Surrogate-model predictions

ML-predicted DFT-HSE06 gives arsenic replacing magnesium neighboring phosphorus replacing magnesium (As$_{Mg}$–P$_{Mg}$) in magnesium oxide (MgO) a binding energy of the complex ((As$_{Mg}$–P$_{Mg}$)$^{2+}$ from As$_{Mg}^{+}$ + P$_{Mg}^{+}$, energy cost of separating the pair) of 0.88 eV. ML-estimated DFT-HSE06 predicts that phosphorus replacing nitrogen neighboring yttrium replacing gallium (P$_{N}$–Y$_{Ga}$) in gallium nitride (GaN) has a binding energy of the complex ((P$_{N}$–Y$_{Ga}$)$^{+}$ from P$_{N}^{+}$ + Y$_{Ga}^{0}$, energy cost of separating the pair) of -0.18 eV. ML-estimated DFT-HSE06 gives a vacancy of Al next to a vacancy of Al in wurtzite AlN (P63mc) a binding energy of the complex ((V$_{Al}$–V$_{Al}$)$^{0}$ from V$_{Al}^{0}$ + V$_{Al}^{0}$, energy cost of separating the pair) of 0.84 eV. surrogate DFT-HSE06 gives aluminum replacing gallium neighboring tantalum replacing gallium (Al$_{Ga}$–Ta$_{Ga}$) in β-gallium(III) oxide a binding energy of the complex ((Al$_{Ga}$–Ta$_{Ga}$)$^{0}$ from Al$_{Ga}^{0}$ + Ta$_{Ga}^{0}$, energy cost of separating the pair) of 0.02 eV. ML-estimated DFT-HSE06 gives silver replacing zinc neighboring titanium replacing zinc (Ag$_{Zn}$–Ti$_{Zn}$) in cubic zinc sulphide a binding energy of the complex ((Ag$_{Zn}$–Ti$_{Zn}$)$^{+}$ from Ag$_{Zn}^{-}$ + Ti$_{Zn}^{2+}$, energy cost of separating the pair) of 0.91 eV. estimated DFT-HSE06 gives zinc replacing indium neighboring an interstitial chromium atom (Zn$_{In}$–Cr$_{i}$) in c-indium(III) oxide a binding energy of the complex (n-type limit, E$_{F}$ = E$_{c}$, energy cost of separating the pair) of 1.06 eV. ML-DFT-HSE06 gives gallium replacing zirconium neighboring tungsten replacing zirconium (Ga$_{Zr}$–W$_{Zr}$) in monoclinic zirconium dioxide (P2$_{1}$/c) a binding energy of the complex (neutral defects, energy cost of separating the pair) of 3.14 eV. surrogate DFT-HSE06 gives Al on C's site next to Al on Si's site in 4H-SiC (P63mc) a binding energy of the complex (E$_{F}$ = E$_{v}$ + E$_{g}$/2, energy cost of separating the pair) of -0.01 eV. ML-DFT-HSE06 predicts that Ti on Al's site next to interstitial vanadium (V, which isn't a vacancy) in alpha-Al2O3 (R-3c) has a binding energy of the complex ((Ti$_{Al}$–vanadium$_{i}$)$^{4+}$ from Ti$_{Al}^{+}$ + vanadium$_{i}^{3+}$, energy cost of separating the pair) of -1.24 eV. estimated DFT-HSE06 gives Ca on Hf's site next to a vacancy of Zr in HfZrO4 (Pc) (an ordered alloy) a binding energy of the complex ((Ca$_{Hf}$–V$_{Zr}$)$^{4-}$ from Ca$_{Hf}^{2-}$ + V$_{Zr}^{2-}$, energy cost of separating the pair) of 0.08 eV. ML-predicted DFT-HSE06 predicts that phosphorus replacing germanium neighboring an interstitial nickel atom (P$_{Ge}$–Ni$_{i}$) in zincblende SiGe (F$\bar{4}$3m) (ordered mixed crystal) has a binding energy of the complex ((P$_{Ge}$–Ni$_{i}$)$^{-}$ from P$_{Ge}^{+}$ + Ni$_{i}^{0}$ + 2 e⁻, energy cost of separating the pair) of 0.13 eV. surrogate DFT-HSE06 gives beryllium replacing gallium neighboring an interstitial copper atom (Be$_{Ga}$–Cu$_{i}$) in gallium arsenide (GaAs) a binding energy of the complex (neutral defects, energy cost of separating the pair) of 1.88 eV. ML-estimated DFT-HSE06 predicts that carbon replacing sulfur neighboring zinc replacing molybdenum (C$_{S}$–Zn$_{Mo}$) in 2H-molybdenum disulphide has a binding energy of the complex (E$_{F}$ = E$_{v}$ + E$_{g}$/2, energy cost of separating the pair) of 0.54 eV. ML-DFT-HSE06 predicts that C on B's site next to Sr on B's site in BN (F-43m) has a binding energy of the complex ((C$_{B}$–Sr$_{B}$)$^{0}$ from C$_{B}^{+}$ + Sr$_{B}^{-}$, energy cost of separating the pair) of 1.36 eV. ML-DFT-HSE06 gives lanthanum replacing gallium neighboring tin replacing gallium (La$_{Ga}$–Sn$_{Ga}$) in IGZO (InGaZnO$_{4}$) (P2/m) (ordered mixed crystal) a binding energy of the complex ((La$_{Ga}$–Sn$_{Ga}$)$^{+}$ from La$_{Ga}^{0}$ + Sn$_{Ga}^{+}$, energy cost of separating the pair) of 0.04 eV. estimated DFT-HSE06 predicts that chlorine replacing oxygen neighboring an interstitial sodium atom (Cl$_{O}$–Na$_{i}$) in A-lanthana has a binding energy of the complex ((Cl$_{O}$–Na$_{i}$)$^{0}$ from Cl$_{O}^{0}$ + Na$_{i}^{0}$, energy cost of separating the pair) of 0.36 eV. surrogate DFT-HSE06 gives As on C's site next to interstitial Ni in C (Fd-3m) a binding energy of the complex (E$_{F}$ = E$_{v}$ + E$_{g}$/2, energy cost of separating the pair) of 0.2 eV. estimated DFT-HSE06 predicts that bismuth on a lattice site neighboring an interstitial sodium atom (Bi$_{Ge}$–Na$_{i}$) in germanium (Ge) has a binding energy of the complex (neutral defects, energy cost of separating the pair) of 0.08 eV. ML-predicted DFT-HSE06 gives zirconium replacing hafnium neighboring an interstitial manganese atom (Zr$_{Hf}$–Mn$_{i}$) in monoclinic hafnia (P2$_{1}$/c) a binding energy of the complex (Fermi level at the host's own trapped hole's level, energy cost of separating the pair) of -0.5 eV. ML-predicted DFT-HSE06 gives Al on W's site next to Cl on S's site in 2H-WS2 (P63/mmc) a binding energy of the complex ((Al$_{W}$–Cl$_{S}$)$^{2-}$ from Al$_{W}^{3-}$ + Cl$_{S}^{+}$, energy cost of separating the pair) of 2.03 eV. surrogate DFT-HSE06 gives Ga on Al's site next to Nb on Al's site in zinc-blende AlAs (F-43m) a binding energy of the complex ((Ga$_{Al}$–Nb$_{Al}$)$^{+}$ from Ga$_{Al}^{0}$ + Nb$_{Al}^{+}$, energy cost of separating the pair) of 0.05 eV. surrogate DFT-HSE06 gives As on Si's site next to interstitial O in β-Si3N4 (P63/m) a binding energy of the complex (p-type limit, E$_{F}$ = E$_{v}$, energy cost of separating the pair) of -0.15 eV. ML-estimated DFT-HSE06 gives Hf on La's site next to Ta on La's site in rhombohedral LaAlO3 (R-3c) a binding energy of the complex ((Hf$_{La}$–Ta$_{La}$)$^{3+}$ from Hf$_{La}^{+}$ + Ta$_{La}^{2+}$, energy cost of separating the pair) of 0.09 eV. surrogate DFT-HSE06 predicts that sodium replacing zinc neighboring an interstitial copper atom (Na$_{Zn}$–Cu$_{i}$) in zinc selenide (ZnSe) has a binding energy of the complex (neutral defects, energy cost of separating the pair) of 3.08 eV. estimated DFT-HSE06 gives As on Zn's site next to Li on Zn's site in wurtzite ZnO (P63mc) a binding energy of the complex (p-type limit, E$_{F}$ = E$_{v}$, energy cost of separating the pair) of 1.39 eV. surrogate DFT-HSE06 predicts that Ba on In's site next to La on Ga's site in CuAu-I ordered InGaAs2 (P-4m2) (an ordered alloy) has a binding energy of the complex ((Ba$_{In}$–La$_{Ga}$)$^{0}$ from Ba$_{In}^{0}$ + La$_{Ga}^{0}$, energy cost of separating the pair) of 0.01 eV. ML-DFT-HSE06 gives boron on a lattice site neighboring sodium on a lattice site (B$_{Si}$–Na$_{Si}$) in silicon (Si) a binding energy of the complex ((B$_{Si}$–Na$_{Si}$)$^{+}$ from B$_{Si}^{-}$ + Na$_{Si}^{+}$ + h⁺, energy cost of separating the pair) of 1.11 eV. ML-predicted DFT-HSE06 gives an interstitial copper atom neighboring an interstitial sodium atom (Cu$_{i}$–Na$_{i}$) in α-quartz silica a binding energy of the complex (E$_{F}$ = E$_{v}$ + E$_{g}$/2, energy cost of separating the pair) of -0.97 eV. ML-DFT-HSE06 predicts that magnesium replacing germanium neighboring sodium replacing germanium (Mg$_{Ge}$–Na$_{Ge}$) in tetragonal germania has a binding energy of the complex ((Mg$_{Ge}$–Na$_{Ge}$)$^{0}$ from Mg$_{Ge}^{0}$ + Na$_{Ge}^{0}$, energy cost of separating the pair) of 1.96 eV. ML-estimated DFT-HSE06 gives copper replacing silicon neighboring fluorine replacing oxygen (Cu$_{Si}$–F$_{O}$) in zircon-type hafnium silicate a binding energy of the complex ((Cu$_{Si}$–F$_{O}$)$^{-}$ from Cu$_{Si}^{2-}$ + F$_{O}^{+}$, energy cost of separating the pair) of 1.98 eV. estimated DFT-HSE06 gives germanium replacing boron neighboring an interstitial oxygen atom (Ge$_{B}$–O$_{i}$) in cubic boron arsenide a binding energy of the complex (n-type limit, E$_{F}$ = E$_{c}$, energy cost of separating the pair) of -0.08 eV. ML-estimated DFT-HSE06 gives indium replacing zinc neighboring a zinc-site vacancy (In$_{Zn}$–V$_{Zn}$) in zinc telluride (ZnTe) a binding energy of the complex (neutral defects, energy cost of separating the pair) of 2.43 eV.